Estimates, from a fitted model

Reminder to self: ML-estimated transverse acoustic velocity of Zn0.74Fe0.18Mg0.0784Cd0.0016Al1.99O4 = 4.57 km·s⁻¹.